Estimates for ideal, clean interfaces

TiRu(100) [Pm-3m] on top of Rh(100) [Fm-3m]
functional: ML-r²SCAN+rVV10
work of separation per unit area: 6 J/m2

SiGe(110) [F-43m] on top of Y2MoO6(110) [C2/c]
functional: ML-r²SCAN+rVV10
work of separation per unit area: 0.7 J/m2

ScNiSb(110) [F-43m] on top of Si3Ge(112) [P-4m2] [diamond structure (110)]
functional: ML-r²SCAN+rVV10
work of separation per unit area: 2.1 J/m2

Mo2GaC(0001) [P6_3/mmc] on top of Ni3Sn4(20-1) [C2/m]
functional: ML-r²SCAN+rVV10
work of separation per unit area: 3.7 J/m2

Ru(10-10) [P6_3/mmc] on top of MgAs4(100) [P4_12_12]
functional: ML-r²SCAN+rVV10
remark: this method failed a lab check: work of separation
work of separation per unit area: 2.9 J/m2

MoSi2(101) [I4/mmm] on top of As2Te3(100) [C2/m]
functional: ML-r²SCAN+rVV10
remark: this method failed a lab check: work of separation
work of separation per unit area: 1.3 J/m2

Os(10-10) [P6_3/mmc] on top of CuGaS2(101) [I-42d]
functional: ML-r²SCAN+rVV10
remark: this method failed a lab check: work of separation
work of separation per unit area: 2.2 J/m2

Cmcm FeAl6(001) on Pm-3m TiTc(111)
functional: ML-r²SCAN+rVV10
work of separation per unit area: 4.8 J/m2